Estimated by a model fitted to DFT

At the ML-hybrid DFT (HSE06) level, a S–Li defect pair (SO–LiHf) in monoclinic HfO2 (space group P2_1/c, No. 14) (remark: shallow levels aren't counted) shows a transition level above valence band (+5/+3) of 1.23 eV.
According to ML-estimated hybrid DFT (HSE06), a S–Cl defect pair (SC–ClC) in 4H-SiC (remark: shallow levels aren't counted) has a transition level above valence band (+3/+1) of 1.87 eV.
According to estimated hybrid DFT (HSE06), a Si–Li defect pair (SiAl–LiAl) in alpha-Al2O3 (space group R-3c, No. 167) (remark: shallow levels aren't counted) has a transition level above valence band (+1/0) of 0.88 eV.